| Crystal | Space group | Method | Maximum integrated spin magnetization within an atomic sphere [μB] |
|---|---|---|---|
| ScCo3Cu3Ni9Ge12 | P-3m1, No. 164 | ML-r2SCAN | 0.59 |
| Zr2Fe5Ni5Sb6O34 | Pmc21 | ML-r²SCAN+U | 3.83 |